Surrogate-model predictions

According to estimated r2SCAN+rVV10, orthorhombic RuB$_2$(001) on a cubic Ge(100) substrate (remark: this method failed a lab check: work of separation) has a W$_{sep}$ of 2.76 J/m2.
At the estimated r2SCAN+rVV10 level, orthorhombic CaAg(001) on a chalcopyrite CaGeN$_2$(001) substrate (remark: this method failed a lab check: work of separation) shows a W$_{sep}$ of 1.88 J/m2.
According to estimated r2SCAN+rVV10, cubic Co$_2$MnSi(111) on a tetragonal Nb$_4$O$_5$(201) substrate has a W$_{sep}$ of 2.8 J/m2.
At the estimated r2SCAN+rVV10 level, cubic AlAs(100) on a tetragonal PrOBr(001) substrate shows a W$_{sep}$ of 0.59 J/m2.
At the estimated r2SCAN+rVV10 level, fcc Co(110) on a cubic Fe$_3$O$_4$(110) substrate shows a W$_{sep}$ of 2.91 J/m2.
According to estimated r2SCAN+rVV10, hexagonal NbAu$_2$(10-10) on a WC-type MoP(10-11) substrate has a W$_{sep}$ of 4.33 J/m2.
At the estimated r2SCAN+rVV10 level, P63/mmc WS2(0001) on Pna21 MgSiN2(010) shows a W$_{sep}$ of 0.35 J/m2.
At the estimated r2SCAN+rVV10 level, γ′-Cu$_3$Al(001) on a MAX-phase Ti$_2$GaN(0001) substrate shows a W$_{sep}$ of 4.27 J/m2.
According to estimated r2SCAN+rVV10, cubic SiGe(110) on a cubic GaP(110) substrate has a W$_{sep}$ of 2.62 J/m2.
At the estimated r2SCAN+rVV10 level, cubic V$_3$Sn(111) on an anti-ThCr2Si2-type Gd$_2$BiO$_2$(101) substrate shows a W$_{sep}$ of 2.48 J/m2.
According to estimated r2SCAN+rVV10, rhombohedral NaRhO$_2$(10-14) on a cubic RbHgF$_3$(110) substrate has a W$_{sep}$ of 1.01 J/m2.
At the estimated r2SCAN+rVV10 level, Im-3m W(110) on P63/mmc Tm(10-10) shows a W$_{sep}$ of 3.51 J/m2.
At the estimated r2SCAN+rVV10 level, F-43m BP(111)A on P-6m2 GaSe(0001) shows a W$_{sep}$ of 0.35 J/m2.
At the estimated r2SCAN+rVV10 level, β-Ag$_2$MoO$_4$(111) on a hexagonal BN(0001) substrate shows a W$_{sep}$ of 0.37 J/m2.
At the estimated r2SCAN+rVV10 level, Mg(0001) on SiC(10−10) (4H structure) (remark: this method failed its lab check) shows a W$_{sep}$ of 2.4 J/m2.
At the estimated r2SCAN+rVV10 level, hexagonal Dy(0001) on a cubic YIr$_2$(111) substrate shows a W$_{sep}$ of 3.66 J/m2.
According to estimated r2SCAN+rVV10, Pm-3m TmTl(110) on P-3m1 PtSe2(0001) has a W$_{sep}$ of 1.52 J/m2.
According to estimated r2SCAN+rVV10, L12 Ni$_3$Si(111) on a hexagonal TaS$_2$(0001) substrate has a W$_{sep}$ of 1.68 J/m2.
According to estimated r2SCAN+rVV10, CsCl-type TbZn(100) on a cubic Ir(111) substrate has a W$_{sep}$ of 4.61 J/m2.
According to estimated r2SCAN+rVV10, hexagonal Hf(0001) on a cubic ScPd$_3$(110) substrate has a W$_{sep}$ of 4.74 J/m2.
At the estimated r2SCAN+rVV10 level, trigonal Ti$_3$O(0001) on a monoclinic Pd$_5$B$_2$(201) substrate shows a W$_{sep}$ of 4.78 J/m2.
At the estimated r2SCAN+rVV10 level, Imm2 Cu2GeTe3(101) on R-3m LiCoO2(0001) (remark: this method failed a lab check: work of separation) shows a W$_{sep}$ of 0.52 J/m2.
According to estimated r2SCAN+rVV10, Au(111) on ZrSiO4(101) (zircon structure) (remark: this method failed a lab check: a work of adhesion's change between two substrates) has a W$_{sep}$ of 0.9 J/m2.
At the estimated r2SCAN+rVV10 level, F-43m BAs(110) on P-4m2 InGaAs2(100) [zincblende (110)] shows a W$_{sep}$ of 1.19 J/m2.
According to estimated r2SCAN+rVV10, Pm-3m LaMg(100) on R-3m CdCN2(01-12) (remark: this method failed a lab check: work of separation) has a W$_{sep}$ of 1.79 J/m2.
At the estimated r2SCAN+rVV10 level, orthorhombic Ir$_2$Si(010) on a cubic Ba$_3$SnO(100) substrate shows a W$_{sep}$ of 2.07 J/m2.
At the estimated r2SCAN+rVV10 level, P-3m1 Pr2O2S(01-11) on R-3m ScAlCO(01-12) shows a W$_{sep}$ of 0.79 J/m2.
At the estimated r2SCAN+rVV10 level, P42/n Hf3Ge(100) on Pm-3m HoHg(110) shows a W$_{sep}$ of 2.83 J/m2.
At the estimated r2SCAN+rVV10 level, orthorhombic Sc$_2$S$_3$(001) on a cubic Si(100) substrate shows a W$_{sep}$ of 0.89 J/m2.
According to estimated r2SCAN+rVV10, hexagonal Zr$_5$Si$_3$(10-10) on a tetragonal FePd(001) substrate has a W$_{sep}$ of 4.1 J/m2.
According to estimated r2SCAN+rVV10, zircon-type GdVO$_4$(100) on a GaSe(0001) (P6$_3$/mmc) substrate has a W$_{sep}$ of 0.33 J/m2.
According to estimated r2SCAN+rVV10, cubic V$_3$Ge(110) on a cubic Co$_2$MnSi(110) substrate has a W$_{sep}$ of 4.77 J/m2.